ML-HSE06 hybrid DFT gives a F substitutional on Se (FSe) in Mg2 Se1 Te1 (#8) (remark: further charges may be stable) an E(+/0) - E_VBM of 2.3 eV.
ML-r2SCAN meta-GGA predicts that glassy silicon lanthanum yttrium titanium oxynitride (Si0.51La0.27Y0.17Ti0.05O1.229N0.367) (remark: a learned potential made the glass) has a ΔE_form of -2.9 eV atom⁻¹.
ML-HSE06 hybrid DFT predicts that a (319) slab of As3 Li1 S12 Zr2 (#8) (from the bulk band edges) has an ionization potential of 6.7 eV.
an ML model of the study of a defect (r²SCAN+rVV10, against HSE06's band edges) predicts that interstitial F in MgHgZn2Se4 (I-42m) (remark: further charges may be stable) has an E_form (mid-gap Fermi level, growth conditions favoring the defect) of 1.6 eV.
ML-r²SCAN with HSE06's shift gives amorphous Al51Hf30Si19 oxide (remark: a learned potential made the glass; this method failed a lab check) a predicted Tauc optical gap of 6.0 eV.
ML-r²SCAN+rVV10 gives amorphous As22W37Sb13Te28 (remark: a learned potential made the glass) a Young's modulus (Y) of 55 GPa.
ML-HSE06 hybrid DFT predicts that P on Se's site in SiSe2 (P21/c) (remark: further charges may be stable) has an E(+/0) - E_VBM of 0.7 eV.
ML-G0W0 with spin-orbit coupling gives Cu2 Se3 Zr1 (#12) a predicted electronic band gap of 1.0 eV.
ML-r2SCAN meta-GGA predicts that the (11-21) surface of TaMoSb2 (P-6m2) has a workfunction of 4.4 eV.
ML-HSE06 hybrid DFT predicts that amorphous Sb67Ta33 oxide (remark: a learned potential made the glass) has a predicted band gap Eg including band-tail states of 3.8 eV.
ML-r²SCAN+rVV10 gives glassy Si0.44Ge0.28S0.28 (remark: a learned potential made the glass) a Young's modulus (Y) of 70 GPa.
ML-r2SCAN meta-GGA gives glassy silicon aluminum oxynitride (Si0.66Al0.34O1.495N0.223) (remark: a learned potential made the glass) a static dielectric constant ε0 of 5.6.
ML-r²SCAN+rVV10 with HSE06 band edges predicts that the LiCl(001) (rock salt type)–Ir(001) interface has an n-type barrier height of 4.2 eV.
ML-HSE06 with spin-orbit coupling where it matters, averaged at 300 K, over all directions gives Al8SbAs7 (F-43m) a direction-averaged hole mass from HSE06 of 0.5 m0.
ML-DFT (PBEsol) predicts that Cu1 In2 Li1 (#216) has a ΔHf of -0.2 eV atom⁻¹.
ML-r²SCAN+rVV10 gives the N-ended TaN(10−12) (tungsten carbide structure)–Mo(110) interface (remark: this method failed a lab check) an ideal work of separation of 3.7 J/m².